# Approximate values from a learned model for real and hypothetical materials

[ML-r²SCAN+rVV10] Ba6PN2Cl3 [C2/m, monoclinic]: conduction-band effective mass = 0.61 m_e
[ML-r²SCAN+U] La3ZnNi3BiO10 [C2/c, monoclinic]: conduction-band effective mass = 1.49 m_e
[ML-r²SCAN] Sr4La3YO10 [Pnnm, orthorhombic]: conduction-band effective mass = 0.72 m_e
[ML-r²SCAN+U] Fe3Co7F21 [P2_1, monoclinic]: conduction-band effective mass = 36 m_e
[ML-r²SCAN+rVV10] Cd6InSb4I3 [I-4m2, tetragonal]: conduction-band effective mass = 0.095 m_e
[ML-r²SCAN] K3LiCe2O6 [C2/m, monoclinic]: conduction-band effective mass = 43 m_e
[ML-r²SCAN] Ba2Ti6Te2H2O21 [R3, rhombohedral]: conduction-band effective mass = 3.2 m_e
[ML-r²SCAN] CdCu7As16O48 [R3m, rhombohedral]: conduction-band effective mass = 4.8 m_e
[ML-r²SCAN+rVV10] Ba3Sc2O5I2 [I4/mmm]: conduction-band effective mass = 0.87 m_e
[ML-r²SCAN+rVV10] C21H23HfO5Ti [P1, triclinic]: conduction-band effective mass = 18.2 m_e
[ML-r²SCAN] Ag5AsS4Br2 [Amm2, orthorhombic]: conduction-band effective mass = 0.262 m_e
[ML-r²SCAN] K2TbMoO4(PO4) [P-1]: conduction-band effective mass = 10.8 m_e